Approximate values from a learned model for materials that may not exist (not simulated directly)

We ran ML-r2SCAN on Sr2Ga4NiB2 (R-3, rhombohedral) and found that its states at the Fermi level is 0.288 per eV per atom. When Al2Co3Ag2Pt30Rh3 (Cmcm) is calculated with ML-r2SCAN, the states at the Fermi level is 0.87 per eV per atom. We ran ML-r2SCAN on Ca5Zn2Bi (I4/mcm, tetragonal) and found that its states at the Fermi level is 0.619 per eV per atom. When Rb4Li7PaO7 (P4222, tetragonal) is calculated with ML-r2SCAN, the states at the Fermi level is 0.138 per eV per atom. We ran ML-r2SCAN on La2Zr3Nb2AsN8 (P-6, hexagonal) and found that its states at the Fermi level is 0.162 per eV per atom. When RuAs3O7 (Cmcm) is calculated with ML-r2SCAN, the states at the Fermi level is 0.149 per eV per atom. When Mg2Cu2N3 (Cmmm) is calculated with ML-r2SCAN, the states at the Fermi level is 0.272 per eV per atom. When NbPd6Bi (P4/mmm) is calculated with ML-r2SCAN, the states at the Fermi level is 0.645 per eV per atom. We ran ML-r2SCAN on La6Ag5Al (Cmmm, orthorhombic) and found that its states at the Fermi level is 0.77 per eV per atom. We ran ML-r2SCAN on PtZn2 (Fm-3m, cubic) and found that its states at the Fermi level is 0.291 per eV per atom. We ran ML-r2SCAN on Ca3AuAs3 (C2/m) and found that its states at the Fermi level is 0.077 per eV per atom. When Sr3Li2Zr15In14Ga3 (Cmcm, orthorhombic) is calculated with ML-r2SCAN, the states at the Fermi level is 0.495 per eV per atom. When YAlGe2 (I4/mmm, tetragonal) is calculated with ML-r2SCAN, the states at the Fermi level is 0.248 per eV per atom. When Sr2RuPd3Si4 (P-4m2) is calculated with ML-r2SCAN, the states at the Fermi level is 0.387 per eV per atom. When Sc4Te5Se (C2/m, monoclinic) is calculated with ML-r²SCAN+rVV10, the states at the Fermi level is 0.150 per eV per atom. When Ca4RhPd2 (R-3m) is calculated with ML-r2SCAN, the states at the Fermi level is 0.377 per eV per atom. We ran ML-r2SCAN on PtGa (C2/m, monoclinic) and found that its states at the Fermi level is 0.240 per eV per atom. We ran ML-r2SCAN on Mn12Ga3Co16Si6Ge3Ir8 (C2/c, monoclinic) and found that its states at the Fermi level is 0.305 per eV per atom. We ran ML-r2SCAN on Nb4Mn2Ga5 (P2/m, monoclinic) and found that its states at the Fermi level is 0.408 per eV per atom. When AgPdF4 (I4/mcm, tetragonal) is calculated with ML-r2SCAN, the states at the Fermi level is 0.442 per eV per atom. When Sr4CN (Pmm2, orthorhombic) is calculated with ML-r²SCAN+rVV10, the states at the Fermi level is 0.390 per eV per atom. We ran ML-r2SCAN on NiBiRhO6 (P-31c) and found that its states at the Fermi level is 0.244 per eV per atom. We ran ML-r2SCAN on MgNi9Ge2 (P4/mmm) and found that its states at the Fermi level is 0.647 per eV per atom. We ran ML-r2SCAN on ScGaNi4SnGe2 (R-3m, rhombohedral) and found that its states at the Fermi level is 0.486 per eV per atom. When Li4Ti3V3Au4 (I4/mmm, tetragonal) is calculated with ML-r2SCAN, the states at the Fermi level is 0.477 per eV per atom. We ran ML-r2SCAN on Mo3Ba2 (R-3m, rhombohedral) and found that its states at the Fermi level is 0.78 per eV per atom. When Au6Zr2P (P-62m, hexagonal) is calculated with ML-r2SCAN, the states at the Fermi level is 0.423 per eV per atom. We ran ML-r2SCAN on ScHf4Si2 (P42/mnm, tetragonal) and found that its states at the Fermi level is 0.75 per eV per atom. When Nb3IrIn5 (P-62m) is calculated with ML-r2SCAN, the states at the Fermi level is 0.480 per eV per atom. When Ba3MgScRh3 (Pm-3m, cubic) is calculated with ML-r2SCAN, the states at the Fermi level is 0.514 per eV per atom. When Zn6GaBi3 (Pbam, orthorhombic) is calculated with ML-r²SCAN+rVV10, the states at the Fermi level is 0.265 per eV per atom. We ran ML-r²SCAN+U on BeGaPd2 (C2/m, monoclinic) and found that its states at the Fermi level is 0.278 per eV per atom.